C2/c ZrMo2O8(11-1) on Pnma IrGe(001) | ML-r2SCAN+rVV10 (remark: this method failed a lab check) | ideal work of separation (W_sep) 0.96 J m-2
Pb (110) on Cu₂GeSe₃ (010) | ML-r2SCAN+rVV10 (remark: this method failed a lab check) | ideal work of separation (W_sep) 0.74 J m-2
AgCl (100) on HgCdTe₂ (100) [zincblende (110)] | ML-r2SCAN+rVV10 (remark: this method failed a lab check) | ideal work of separation (W_sep) 0.44 J m-2
Ba₃As₂O₈ (01-12) on VTc (110) | ML-r2SCAN+rVV10 (remark: this method failed a lab check) | ideal work of separation (W_sep) 1.69 J m-2
tetragonal ZrO₂ (100) on Nd₂O₃ (0001) | ML-r2SCAN+rVV10 (remark: this method failed a lab check) | ideal work of separation (W_sep) 2.17 J m-2
Pna21 ZnCl2(100) on Cmce Ba5Sb4(001) | ML-r2SCAN+rVV10 (remark: this method failed a lab check) | ideal work of separation (W_sep) 1.15 J m-2
SrZnO₂ (100) on YOF (0001), lattice match 2 | ML-r2SCAN+rVV10 (remark: this method failed a lab check) | ideal work of separation (W_sep) 0.67 J m-2
P42/mnm IrO2(110) on P63/mmc Ru(0001) | ML-r2SCAN+rVV10 (remark: this method failed a lab check) | ideal work of separation (W_sep) 3.17 J m-2
Im-3m Cs(100) on P212121 BaGeO3(001) | ML-r2SCAN+rVV10 (remark: this method failed a lab check) | ideal work of separation (W_sep) 0.30 J m-2
Pmc21 AlInN2(010) [wurtzite (10-10)] on Pm-3m Sr3BiN(110) | ML-r2SCAN+rVV10 (remark: this method failed a lab check) | ideal work of separation (W_sep) 1.28 J m-2
SnTe (111) on rhombohedral Ga₂O₃ (0001) | ML-r2SCAN+rVV10 (remark: this method failed a lab check) | ideal work of separation (W_sep) 0.80 J m-2
I4/mcm Cr5B3(112) on P21/c La2Si2O7(001) | ML-r2SCAN+rVV10 (remark: this method failed a lab check) | ideal work of separation (W_sep) 1.89 J m-2